Surrogate-model predictions

Compound  Method  Remark  Work of separation [J/m²]
tetragonal AgInSe2(101)/orthorhombic Ag2GeS3(110) junction  estimated r²SCAN+rVV10  -  0.45
WC-type ZrTe(11-20)/trigonal CaMg2As2(10-11) junction  estimated r²SCAN+rVV10  this method failed a lab check: work of separation  0.83
tetragonal Nb4N5(100)/hcp Os(10-11) junction  estimated r²SCAN+rVV10  -  3.31
cubic ThN(111)/hexagonal SrAg5(0001) junction  estimated r²SCAN+rVV10  -  2.47
tetragonal CsAgO(110)/cubic PbSe(100) junction  estimated r²SCAN+rVV10  -  0.41
bcc Ta(100)/cubic LaSn3(111) junction  estimated r²SCAN+rVV10  -  2.76
tetragonal Sr4P2O(110)/rhombohedral KErS2(0001) junction  estimated r²SCAN+rVV10  -  0.81
cubic NiMnSb(100)/fcc Cu(111) junction  estimated r²SCAN+rVV10  -  2.72
hexagonal TaB2(10-12)/hcp Os(10-10) junction  estimated r²SCAN+rVV10  -  4.77
orthorhombic Pd3S(001)/orthorhombic Ag2O3(110) junction  estimated r²SCAN+rVV10  this method failed a lab check: work of separation  2.68
Fm-3m Rb2Te(111) on C2/m SrBi2O4(100)  estimated r²SCAN+rVV10  -  0.19
tetragonal CdAs2(100)/orthorhombic BaZnOS(011) junction  estimated r²SCAN+rVV10  -  0.74